- TaNi4Zr in #216: ML-DFT (r2SCAN) interband ε_2 at 1.5 eV 37
- Nb2MoCN2 in R-3: ML-DFT (r2SCAN) interband ε_2 at 1.5 eV 25
- Sc6Nb3Ga3Ge2BiS3 in #12: ML-DFT (r2SCAN) interband ε_2 at 1.5 eV 20
- FeCoGe2 in #12: ML-DFT (r2SCAN) interband ε_2 at 1.5 eV 23
- Mg2PtAu in #123: ML-DFT (r2SCAN) interband ε_2 at 1.5 eV 20
- BaY3Mg11Al4Ag3 in #36: ML-DFT (r2SCAN) interband ε_2 at 1.5 eV 33
- ZnGeC in #5: ML-DFT (r2SCAN) interband ε_2 at 1.5 eV 10
- ScGa2Al6 in #10: ML-DFT (r2SCAN) interband ε_2 at 1.5 eV 53
- LaCoGa in #12: ML-DFT (r2SCAN) interband ε_2 at 1.5 eV 23
- Hf3Sc10C4N5 in P-6m2: ML-DFT (r2SCAN) interband ε_2 at 1.5 eV 13
- HfNbIr4 in #140: ML-DFT (r2SCAN) interband ε_2 at 1.5 eV 29
- Ag4Sn8Ga in Pmm2: ML-DFT (r2SCAN) interband ε_2 at 1.5 eV 38
- Er2ZrCSb in #123: ML-DFT (r2SCAN) interband ε_2 at 1.5 eV 15
- CoPt2Al2 in I4/mmm: ML-DFT (r2SCAN) interband ε_2 at 1.5 eV 21
- Sn3B4IrPd in #194: ML-DFT (r2SCAN) interband ε_2 at 1.5 eV 22
- Ca3Pt2N2 in I4/mmm: ML-DFT (r2SCAN) interband ε_2 at 1.5 eV 8
- Y2Pd6InP in #166: ML-DFT (r2SCAN) interband ε_2 at 1.5 eV 23
- Ca3GaAl in #63: ML-DFT (r2SCAN) interband ε_2 at 1.5 eV 17
- La2InSi2 in Cmmm: ML-DFT (r2SCAN) interband ε_2 at 1.5 eV 26
- SrAg7Al5 in Imm2: ML-DFT (r2SCAN) interband ε_2 at 1.5 eV 31
- La2SrRh3Sb4 in #191: ML-DFT (r2SCAN) interband ε_2 at 1.5 eV 14
- Ca3Au2Ga9 in Immm: ML-DFT (r2SCAN) interband ε_2 at 1.5 eV 36
- W2Be3Si in R-3m: ML-DFT (r2SCAN) interband ε_2 at 1.5 eV 24
- Hf5Bi in #65: ML-DFT (r2SCAN) interband ε_2 at 1.5 eV 26
- NiCuSi in Imm2: ML-DFT (r2SCAN) interband ε_2 at 1.5 eV 19
- V5Zn in Cmmm: ML-DFT (r2SCAN) interband ε_2 at 1.5 eV 31
- CaZrTaIr2 in I-4m2: ML-DFT (r2SCAN) interband ε_2 at 1.5 eV 14
- Sc8Co3NTe4 in #166: ML-DFT (r2SCAN) interband ε_2 at 1.5 eV 12
- MnPdAl in #194: ML-DFT (r2SCAN) interband ε_2 at 1.5 eV 15
- La9Mg4Cd3C4 in #223: ML-DFT (r2SCAN) interband ε_2 at 1.5 eV 19
- Ba2CuGe6PtN4 in #123: ML-DFT (r2SCAN) interband ε_2 at 1.5 eV 10
- Y6Cr2Ag3MoC3 in #42: ML-DFT (r2SCAN) interband ε_2 at 1.5 eV 18